## (11-23)-oriented Al8Be2SiO16 surface (R3m, no. 160)
ML-r2SCAN results
γ_surf: 1.86 J/m^2